ML estimates for possibly hypothetical materials (not simulated directly)

crystal & symmetry & case & functional & remark & result \\
\hline
CaO$_{8}$PbV$_{2}$ & I$\bar{4}$m2, No. 119 & lead monovacancy, in the growth limit that most favours this defect & ML-r2SCAN with HSE06 band edges & further charges may be stable & formation energy (E$_{F}$ = E$_{g}$/2) 5.94 eV \\
CuGeRhS$_{4}$ & Imma, No. 74 & - & ML-r2SCAN+rVV10 & - & Tr(κ$_{L}$)/3 of the isotopically pure material at 300 K (BTE, r2SCAN functional) 12.4 W m⁻¹ K⁻¹ \\
V2O3(SeO4)2 & C2/c & interstitial H & ML-r2SCAN with HSE06 band edges & further charges may be stable & (0/+) CTL above the VBM 2.43 eV \\
Al$_{2}$As$_{3}$Mn & R3m, No. 160 & - & ML-r2SCAN & - & predicted band gap 0.00 eV \\
amorphous Mg47Zn38Si15 oxide & - & - & ML-r2SCAN with HSE06's shift & a learned potential made the glass; this method failed a lab check & predicted optical band gap (Tauc) 3.55 eV \\
P63/mmc ScAl3C3(10-10) on I-42d CuInSe2(103), fit 2 & - & - & ML-r2SCAN+rVV10 with HSE06 band edges & - & hole barrier from ScAl$_{3}$C$_{3}$ into CuInSe$_{2}$ 0.41 eV \\
YMo2SbO9 & C2/c & N on O's site & ML-HSE06 & further charges may be stable & (-/0) CTL above the VBM 1.47 eV \\
Al$_{2}$Ge$_{2}$Y$_{3}$ & Immm, No. 71 & - & ML-r2SCAN & - & shear modulus G 59 GPa \\
CaN$_{2}$Sn & I4$_{1}$/amd, No. 141 & N–Sn antisite pair, charge: 0 & ML-r2SCAN & - & swap energy ΔE$_{swap}$ for two nearby atoms 7.68 eV \\
BCr$_{4}$Er & P6/mmm, No. 191 & (0001) slab & ML-RPBE & - & adsorption energy of atomic carbon at the GGA-RPBE level 1.00 eV \\
Ca3Co3Si2 & Pnma & Co and Si on each other's sites, charge: 0 & ML-r2SCAN & - & swap energy ΔE$_{swap}$ for two nearby atoms 1.20 eV \\
Ba$_{2}$Mg$_{3}$Mn$_{6}$O$_{20}$Tc$_{4}$ & P$\bar{1}$, No. 2 & 300 K & ML-r2SCAN+U & - & κ$_{L}$ (isotopically pure) 3.7 W m⁻¹ K⁻¹ \\